# Approximate values from a learned model (not first-principles results)

Within ML-RPBE, Co₅La (101̄0) (P6/mmm) is found to have an adsorption energy of H by RPBE of -0.6 eV.